Machine-learning estimates, not calculations

cubic SrZrO3(100) covered by C15 ScNi2(111) / surrogate r2SCAN+rVV10 (remark: this method failed a lab check: work of separation) / work of interfacial separation 2.55 J/m2
hexagonal CaP(10-10) covered by orthorhombic SrCO3(001) / surrogate r2SCAN+rVV10 / work of interfacial separation 0.85 J/m2